Neural-network predictions for possibly hypothetical materials:

| Compound | Symmetry | System | Functional | Result |
|---|---|---|---|---|
| lithium nickel oxide Li₂Ni₃O₅ | P4̄ | - | ML-r2SCAN+U | bulk modulus 147 GPa |
| Li3YSc2Se6 | C2/m | (010) surface, from the bulk band edges | ML-r2SCAN+rVV10 | ionization energy 5.47 eV |